Estimated by a model fitted to DFT

With estimated r²SCAN+rVV10, we obtain for orthorhombic SrCaSi (100) covered by hexagonal LaZn5 (11-21) (remark: this method failed a lab check: work of separation) a work of separation of 1.42 J/m2.